Task: estimate the ML-r2SCAN result for Y<sub>2</sub>MgGeO<sub>6</sub> (Pmc2<sub>1</sub>).
Answer: hole density-of-states effective mass 8.1 m₀

Task: estimate the ML-r²SCAN+U result for Bi2FeScO6 (R3) (at 300 K).
Answer: median phonon MFP for thermal transport 34.2 nm

Q: What does ML-r2SCAN give for Sc<sub>4</sub>BiAs<sub>2</sub>P (P-6m2)?
A: The interband contribution to ε<sub>2</sub> at 3 eV is 13.2.

Task: estimate the ML-r2SCAN result for Sc2TaAu9 (P4/mmm).
Answer: mean sound speed 1.66 km/s